Approximate values from a learned model for known or invented materials (not first-principles results)

Q: What does ML-r2SCAN+rVV10 give for Cu2GeSe3(010) on top of B13C2(01-12) (remark: this method failed a lab check)?
A: The work of separation per unit area is 2.34 J m-2.

Task: estimate the ML-r2SCAN+rVV10 result for Fm-3m Yb(100) on Pnma Bi2S3(100) (remark: this method failed a lab check).
Answer: work of separation per unit area 2.89 J m-2

Task: estimate the ML-r2SCAN+rVV10 result for tetragonal PbTiO3(100) on top of BaTiF6(10-10) (remark: this method failed a lab check).
Answer: work of separation per unit area 0.69 J m-2

Q: What does ML-r2SCAN+rVV10 give for PbS(100) on top of Cu(100) (remark: this method failed a lab check)?
A: The work of separation per unit area is 1.36 J m-2.

Task: estimate the ML-r2SCAN+rVV10 result for InS(010) on top of InAs(110) (remark: this method failed a lab check).
Answer: work of separation per unit area 0.85 J m-2

Q: What does ML-r2SCAN+rVV10 give for NbRh3(100) on top of PoO2(111) (remark: this method failed a lab check)?
A: The work of separation per unit area is 2.76 J m-2.

Task: estimate the ML-r2SCAN+rVV10 result for Ru5Si3(100) on top of rhombohedral MoS2(0001) (remark: this method failed a lab check).
Answer: work of separation per unit area 1.56 J m-2

Q: What does ML-r2SCAN+rVV10 give for AlSb(100) on top of ZnF2(100) (remark: this method failed a lab check)?
A: The work of separation per unit area is 1.27 J m-2.

Task: estimate the ML-r2SCAN+rVV10 result for Pnma TcP3(100) on Fm-3m LaH2(111) (remark: this method failed a lab check).
Answer: work of separation per unit area 2.11 J m-2

Task: estimate the ML-r2SCAN+rVV10 result for Pd(111) on top of MgO(100) (remark: this method failed a lab check).
Answer: work of separation per unit area 1.03 J m-2

Task: estimate the ML-r2SCAN+rVV10 result for ZrSiSe(001) on top of ThSe(100) (remark: this method failed a lab check).
Answer: work of separation per unit area 1.18 J m-2

Q: What does ML-r2SCAN+rVV10 give for SnTe(100) on top of CsPbCl3(100) (remark: this method failed a lab check)?
A: The work of separation per unit area is 0.38 J m-2.